# Output of a DFT surrogate for possibly hypothetical materials

TiNi6Cu5 in Cmmm, no. 65 by ML-r2SCAN -> predicted band gap 0.00 eV
Y7RhPd40Sn8 in I4/mmm, no. 139 by ML-r2SCAN -> predicted band gap 0.00 eV
Sr3Mn3Co3P8 in P1, no. 1 by ML-r2SCAN+rVV10 -> predicted band gap 0.00 eV
Sc4GaS2 in Cmcm, no. 63 by ML-r2SCAN -> predicted band gap 0.00 eV
Zr3Tc2Sn in P-3m1, no. 164 by ML-r2SCAN -> predicted band gap 0.00 eV
BeInAlS4 in I-4, no. 82 by ML-r2SCAN+rVV10 -> predicted band gap 2.98 eV
Sc6NiSe2 in P-62m, no. 189 by ML-r2SCAN -> predicted band gap 0.00 eV
Hf4PdC3 in Fd-3m, no. 227 by ML-r2SCAN+D4 -> predicted band gap 0.00 eV